Surrogate-model predictions

With surrogate HSE06, we obtain for a Ta_B substitution beside a Be_B substitution in zinc-blende BAs a binding energy (positive if they attract) (Fermi level at mid-gap) of 0.75 eV.
With ML-predicted HSE06, we obtain for the Mn_i-O_i complex in 4H-SiC (P63mc) a pair binding energy (Mn_i(+1) + O_i(-2) → Mn_i–O_i(-1)) of 1.98 eV.
With ML-predicted HSE06, we obtain for Ga substituting for O paired with the Se_O substitutional defect at nearest-neighbour distance in HfSiO4 (I41/amd) a complex binding energy for total charge -2 of 0.91 eV.
Calculations on Ba on the Zr site paired with Be in place of one Zr atom in HfZrO4 (Pc) (an ordered alloy) with ML-estimated HSE06 (remark: shallow levels aren't counted) yield a transition level above valence band (-2/-4) of 2.37 eV.
Calculations on C at a site normally held by Al next to C at an interstitial site in wurtzite AlN with surrogate HSE06 yield a binding energy associated with C_Al(+1) + C_i(0) → C_Al–C_i(+1) of 3.4 eV.
Calculations on the Na_Zn-P_Te pair in cubic ZnTe with ML-HSE06 yield a binding energy of the -2 complex of -0.18 eV.
Calculations on Fe migration by the vacancy mechanism in GaN (P63mc) (wurtzite, on Ga's site, paired with a vacancy of Ga, charge -4) with ML-HSE06 yield an activation energy for migration of 2.1 eV.
Calculations on Cr hopping via vacancies in Ru (P63/mmc) (hcp, on Ru's site, paired with a vacancy of Ru) with estimated r2SCAN yield an energy barrier for diffusion (excluding formation) of 2.16 eV.
With ML-estimated HSE, we obtain for N in an interstitial position next to vanadium in an interstitial position in monoclinic HfO2 (remark: shallow levels aren't counted) a (3−/4−) charge transition level below the CBM of 0.17 eV.
Calculations on the Al_Ti-Li_i complex in rutile TiO2 with surrogate HSE06 yield a binding energy evaluated at the host's own trapped hole's level of 0.07 eV.
With ML-estimated r2SCAN, we obtain for W in interstitial configuration, q = +3 in Ga2O3 (C2/m) (β-phase) a migration barrier of 1.39 eV.
With ML-HSE06, we obtain for the nearest-neighbour configuration of substitutional Si on the Al site and the Ni interstitial in corundum (Al2O3) a binding energy for all-neutral constituents of 1.39 eV.
Calculations on the Ga_Si-Ti_Si complex in β-Si3N4 with ML-predicted HSE06 yield a binding energy (positive if they attract) (Ga_Si(-1) + Ti_Si(0) → Ga_Si–Ti_Si(-1)) of 0.02 eV.
Calculations on B on C's site next to interstitial Cu in cubic diamond (C) with ML-HSE06 yield a binding energy (attraction positive) for B_C(-1) + Cu_i(0) → B_C–Cu_i(-1) of 0.32 eV.
With surrogate HSE06, we obtain for the S_O-Cr_i pair in α-quartz SiO2 a binding energy (positive if they attract) (between neutral defects) of 0.48 eV.
With estimated HSE06, we obtain for W occupying one Ge site next to a single Si atom replacing Ge in rutile GeO2 (P42/mnm) a binding energy (positive if they attract) (Si_Ge(0) + W_Ge(+1) → Si_Ge–W_Ge(+1)) of 0.09 eV.
Calculations on a single Be atom replacing Al next to the Mo-on-Al substitution in zinc-blende AlAs with surrogate HSE06 yield a binding energy at E_F = mid-gap of 0.43 eV.
Calculations on the +5 state of Sb atom at an interstitial site in ZrO2 (P42/nmc) (tetragonal) with surrogate r2SCAN yield a kinetic barrier to long-range diffusion of 2.83 eV.
Calculations on an iodine substitutional on oxygen complexed with a vanadium interstitial in wurtzite zinc(II) oxide with surrogate HSE06 hybrid DFT yield a binding energy of the complex for (I_O–vanadium_i) (q = +2) from I_O (q = +1) + vanadium_i (q = +1) (energy cost of separating the pair) of -0.41 eV.
Calculations on the H_Ge-O_Ge complex in SiGe, ordered as zinc blende (the real alloy is random) with ML-HSE06 (remark: shallow levels aren't counted) yield a transition level for +1/0 relative to the VBM of 0.46 eV.
With ML-predicted HSE06, we obtain for a tungsten atom occupying a molybdenum site paired with interstitial chromium in 2H-MoS2 a binding energy (positive if they attract) (W_Mo(0) + Cr_i(+2) → W_Mo–Cr_i(+2)) of 0.01 eV.
With estimated r2SCAN, we obtain for Mo_i with charge +2 in Cu2O (cuprite) a hopping barrier for long-range diffusion of 0.83 eV.
Calculations on N on Ge's site next to interstitial C in Ge-I with ML-predicted HSE06 yield a binding energy (positive if they attract) (N_Ge(+1) + C_i(0) → N_Ge–C_i(+1)) of 2.54 eV.
With ML-predicted HSE06, we obtain for the 1NN complex of one Ag atom in place of a host Ga atom with substitutional Li on the Ga site in zinc-blende GaAs (remark: shallow levels aren't counted) a transition level for 0/-1 relative to the VBM of 0.23 eV.